ML estimates for real and hypothetical materials

ML-r²SCAN run on orthorhombic Sc₂CrRu₃ [Cmmm] finished: elastic tensor component C33 = 286 GPa
ML-r²SCAN+rVV10 run on triclinic LaNbTe₂S₂ [P1̄] finished: elastic tensor component C33 = 48 GPa
ML-r²SCAN run on trigonal Na₂SnF₆ [P3̄m1] finished: elastic tensor component C33 = 59 GPa
ML-r²SCAN run on tetragonal Mg₆ZnGa [I4/mmm] finished: elastic tensor component C33 = 58 GPa